Rough figures, taken from calculations and perturbed at random

Crystal  Symmetry  Case  Method  Remark  Result
α-GaN  -  Mg on Ga's site next to Si on Ga's site  approximate HSE06  -  binding energy at E_F = the valence band's top 0.5 eV
alpha-CaF2  -  Y atom occupying a Ca site paired with a V_Ca vacancy  approximate HSE06  -  binding energy (positive if they attract) (Y_Ca(+1) + v_Ca(-1) → Y_Ca–v_Ca(0)) 0.69 eV
2H-AlN  -  nearest-neighbor pair of a Sc_Al substitution and substitutional B on the Al sublattice  approximate HSE06  -  binding energy at E_F = the conduction band's bottom 0.25 eV
Si-I  -  In_Si-Si_i complex  approximate HSE06  -  binding energy (positive if they attract) (In_Si(-1) + Si_i(+2) → In_Si–Si_i(+1)) 1.36 eV
α-quartz SiO2  -  N_O substitutional defect and F occupying one O site side by side  approximate HSE06  F_O–N_O(+1) has rearranged away from the named sites  binding energy (positive if they attract) (Fermi level at the valence band's top) -0.43 eV
HfO2  Pca21  nearest-neighbour pair of the Y_Hf substitutional defect and Sr on the Hf sublattice  approximate HSE06  -  complex binding energy, Sr_Hf(0) + Y_Hf(-1) → Sr_Hf–Y_Hf(-1) 0.26 eV
α-Al2O3  R-3c  Y substituting for Al as a nearest neighbour of Ga at a site normally held by Al  approximate HSE06  -  pair binding energy at total charge +1 0.15 eV
2H-MoS2  -  N_S-N_S complex  approximate HSE06  N_S–N_S(-2) has its parts in two layers  energy lowering upon pairing, N_S(-1) + N_S(-1) → N_S–N_S(-2) -0.01 eV
Hf0.5Zr0.5O2 in hafnia's polar orthorhombic form, with Hf and Zr in alternate (001) planes  -  yttrium on the hafnium site beside tungsten replacing a hafnium atom  approximate HSE06  -  binding energy (positive if they attract) (W_Hf(+1) + Y_Hf(-1) → W_Hf–Y_Hf(0)) 0.59 eV
c-In2O3  -  Sn_In-H_i pair  approximate HSE06  -  binding energy (positive if they attract) (Fermi level at the host's own trapped hole's level) -0.16 eV
4H-SiC  P63mc  nearest-neighbour configuration of Ga occupying one Si site and the S-on-C substitution  approximate HSE06  -  binding energy of the +1 complex 1.74 eV
zinc-blende GaP  -  complex of a single Mg atom replacing Ga and a vacancy on the Ga sublattice at nearest-neighbour separation  approximate HSE06  Mg_Ga–v_Ga can rearrange into a lower defect; v_Ga can rearrange into a lower defect  binding energy for E_F pinned at the conduction band's bottom -0.67 eV
zinc-blende InP  F-43m  complex of Cd replacing an In atom and substitutional Cd on the In sublattice  approximate HSE06  -  charge-conserving binding energy for Cd_In(-1) + Cd_In(-1) + h⁺ → Cd_In–Cd_In(-1) -0.15 eV
C  Fd-3m  N at a C site next to O at a C site  approximate HSE06  -  binding energy (positive if they attract) (between neutral defects) 4.45 eV
hafnon, HfSiO4  -  complex of Ti substituting for Hf and a H atom at an interstitial site  approximate HSE06  -  defect-pair binding energy for Ti_Hf(-1) + H_i(+1) → Ti_Hf–H_i(0) 1.03 eV
C-type Y2O3  -  1NN complex of substitutional Al on the Y site with the Hf-on-Y substitution  approximate HSE06  -  fixed-charge binding energy for Al_Y(0) + Hf_Y(+1) → Al_Y–Hf_Y(+1) -0.09 eV